Crystal; Space group; Case; Functional; Remark; Transition level ε(0/-1) measured from the VBM [eV]
stannite Ag₂CdSnS₄; -; Sb-on-Sn substitution (Sb_Sn); ML-r²SCAN+rVV10 with HSE06 band edges; further charges may be stable; 1.29
monoclinic yttrium pyrosilicate; C2/m; N-on-O substitution (N_O); ML-r²SCAN with HSE06 band edges; further charges may be stable; 2.84
SrSi(GaO3)2; P2; interstitial O; ML-r²SCAN with HSE06 band edges; further charges may be stable; 2.87
cotunnite strontium fluoride; -; Na-on-Sr substitution (Na_Sr); ML-DD-RSH-CAM; further charges may be stable; 3.32
orthorhombic Sr₃P₄; Fdd2; Ga-on-P substitution (Ga_P); ML-r²SCAN+rVV10 with HSE06 band edges; further charges may be stable; 0.95
scheelite-type calcium selenate; -; N-on-O substitution (N_O); ML-DD-RSH-CAM; further charges may be stable; 4.65
CsSb; P21/c; Sn on Sb's site; ML-r²SCAN+rVV10 with HSE06 band edges; further charges may be stable; 0.81
orthorhombic Ag₂SnTeS₂; Imm2; Sb-on-S substitution (Sb_S); ML-DD-RSH-CAM; further charges may be stable; 0.87